Estimates for ideal, clean interfaces

ML-estimated r2SCAN+rVV10 run on Pm-3m RuAl(100) on P21/c NdS2(010) (remark: this method failed a lab check: work of separation) finished: work of separation per unit area = 2.93 J m⁻²
ML-estimated r2SCAN+rVV10 run on film of FePt(100) on CaWO4(112) (remark: this method failed a lab check: work of separation) finished: work of separation per unit area = 1.01 J m⁻²